These calculated values have been blurred a little, so none is exact

| Formula | System | Theory | Energy barrier for diffusion (excluding formation) (in all three dimensions) [eV] |
|---|---|---|---|
| GaP | interstitial H atoms [-1], zinc-blende | approximate r2SCAN | 0.91 |